rhombohedral zinc hexafluorostannate (11-20) deposited on trigonal CaMg2Sb2(0001) was studied in ML-r2SCAN+rVV10 (remark: this method failed a lab check), where its work of separation W_sep equals 1.1 J/m^2.

Within ML-r2SCAN+rVV10, tetragonal TiAlN2(001) [rock salt (100)] deposited on trigonal Mg4Ta2O9(0001) (remark: this method failed a lab check) is found to have a work of separation W_sep of 1.5 J/m^2.

Within ML-r2SCAN+rVV10, Pa-3 PtAs2(110) on I-42d AgAlTe2(110) (remark: this method failed a lab check) is found to have a work of separation W_sep of 1.1 J/m^2.

monoclinic lanthanum disilicate (011) deposited on tetragonal Si3Ge(112) [diamond structure (110)] was studied in ML-r2SCAN+rVV10 (remark: this method failed a lab check), where its work of separation W_sep equals 0.9 J/m^2.

cubic palladium diantimonide (100) deposited on orthorhombic indium vanadate (011) was studied in ML-r2SCAN+rVV10 (remark: this method failed a lab check), where its work of separation W_sep equals 0.7 J/m^2.

Within ML-r2SCAN+rVV10, cubic TiTc(100) deposited on hexagonal zirconium(0001) (remark: this method failed a lab check) is found to have a work of separation W_sep of 5.0 J/m^2.

cubic zinc sulfide (110) deposited on cubic lanthanum tristannide (100) was studied in ML-r2SCAN+rVV10 (remark: this method failed a lab check), where its work of separation W_sep equals 0.9 J/m^2.

Within ML-r2SCAN+rVV10, P63/mmc Ti(0001) on Fm-3m HfS(100) (remark: this method failed a lab check) is found to have a work of separation W_sep of 3.1 J/m^2.

Within ML-r2SCAN+rVV10, tetragonal barium hydride bromide (101) deposited on cubic silicon(111), coincidence cell 2 (remark: this method failed a lab check) is found to have a work of separation W_sep of 1.1 J/m^2.

Within ML-r2SCAN+rVV10, Cmcm ScSi(001) on R-3m Ba3V2O8(01-12) (remark: this method failed a lab check) is found to have a work of separation W_sep of 1.0 J/m^2.

Within ML-r2SCAN+rVV10, cubic scandium arsenide (100) deposited on monoclinic hexaindium heptasulfide (101) (remark: this method failed a lab check) is found to have a work of separation W_sep of 0.6 J/m^2.

trigonal Ti6O(0001) deposited on orthorhombic LaOS(110) was studied in ML-r2SCAN+rVV10 (remark: this method failed a lab check), where its work of separation W_sep equals 3.0 J/m^2.